1. Zn2ScLa6 [C2/m], neutral lanthanum vacancy (V_{La}), La-rich regime: ML-DFT-r2SCAN formation energy 1.3 eV
2. CuDy2Ge4O12 [P-1], vacancy-mediated copper self-diffusion, ion charge: 2, path: the easiest: ML-r2SCAN on a learned potential's paths migration barrier 1.8 eV
3. BaCu3As3Se6S3 [P-1]: ML-DFT-HSE06 formation energy -0.5 eV/atom
4. I4/mmm WSi2(001) on F-43m CdSe(110): ML-r2SCAN+rVV10 with HSE06 band edges (remark: this method failed a lab check) electron barrier -0.1 eV
5. Fe4LuAs2 [P4_2/mnm], (212) surface: ML-DFT-r2SCAN surface energy 1.3 J/m2
6. Sc19In2Au [P4/nmm]: ML-DFT-r2SCAN resistivity at 300 K 132 μΩ cm
7. Ca3Al4P3Pt7 [Fd-3m]: ML-DFT-r2SCAN formation energy -1.0 eV/atom
8. Al71Nb22Sc7 metallic glass: ML-DFT-r2SCAN (remark: a learned potential made the glass) density 4.4 g/cm³
9. amorphous 41.2SiO2-17.6P2O5-21.2ZrO2-20HfO2 (mol%): ML-r2SCAN+rVV10 (remark: a learned potential made the glass) Young's modulus 71 GPa
10. BaAg2PbS6I2 [C2], at 300 K: ML-DFT-r2SCAN isotopically pure lattice thermal conductivity 0.4 W/(m K)
11. Ag(001) on SnO2(110) (rutile structure): ML-r2SCAN+rVV10 (remark: this method failed a lab check) work of separation 1.3 J/m²
12. rock salt-structured sodium fluoride (110)–gold(001) interface: ML-r2SCAN+rVV10 with HSE06 band edges electron barrier 4.5 eV
13. a-B18Se82: ML-DFT-r2SCAN (remark: a learned potential made the glass) static dielectric constant 8
14. Sr2MgTi2O7 [P-421m], O vacancy: ML-DD-RSH-CAM (remark: further charges may be stable) transition level above valence band (+1/0) 5.3 eV
15. Pd6LaTe2 [C222], (010) surface: ML-DFT-r2SCAN work function 4.5 eV
16. bilayer NiS2: ML-r2SCAN+rVV10 (remark: this method failed a lab check) work of separation 0.45 J/m²
17. WCuCdBaO6 [P2_1/c]: ML-DFT-HSE06 static dielectric constant 21
18. rutile-structured tin dioxide (110)–tantalum(110) interface: ML-r2SCAN+rVV10 with HSE06 band edges electron barrier -0.5 eV
19. Zn5N3 [R-3m]: ML-DFT-r2SCAN formation energy 0.1 eV/atom
20. RhZn2 [P6_3/mmc]: ML-DFT-r2SCAN bulk modulus 154 GPa
21. La solute in hcp Co at 550 K: ML-DFT-r2SCAN free energy of segregation to grain boundaries -1.8 eV
22. β-Al0.25In0.25Ga1.5O3/β-Ga1.25Al0.75O3 interface on β-Al0.75In0.5Ga0.75O3(001): an ML model of a dielectric-dependent hybrid+SOC (remark: this method failed a lab check) electron barrier from the first layer into the second 0.5 eV
23. Im-3m vanadium(100) contact on P-3m1 tin disulfide (0001): ML-r2SCAN+rVV10 with HSE06 band edges (remark: this method failed a lab check) electron barrier 0.6 eV
24. a-Si0.7Lu0.3O1.85–molybdenum disulfide monolayer interface: ML-r2SCAN with hybrid band edges (remark: a learned potential made the glass; this method failed a lab check) electron barrier 2.8 eV
25. Mo-ended rhombohedral MoB2-structured molybdenum diboride (0001)–potassium(110) interface: ML-r2SCAN+rVV10 (remark: this method failed a lab check) work of separation 1.2 J/m²
26. Fm-3m yttrium monoselenide (100) with a Fm-3m magnesium oxide (100) overlayer: ML-r2SCAN+rVV10 (remark: this method failed a lab check) work of separation 0.6 J/m²
27. YbErH2Se2O2 [P21/m]: ML-r2SCAN+rVV10 electron effective mass 18 m_e
28. MgCu2GeTe3S [P2_1/c], (100) surface: ML-r2SCAN+rVV10 surface energy 0.4 J/m2
29. ordered Ge0.4375Si0.5625 [Pm], nitrogen atom occupying a germanium lattice site (N_{Ge}): ML-DFT-HSE06 (remark: further charges may be stable) transition level above valence band (0/-1) 0.6 eV
30. Ga2TeSe2 [Cc]: ML-r2SCAN+rVV10 shear modulus 22 GPa
31. amorphous As74Ta26 oxide: an ML model of a learned potential density 4.6 g/cm³
32. Fe2Cs2P2S2O15 [P-1]: ML-DFT-HSE06 electronic permittivity 2.8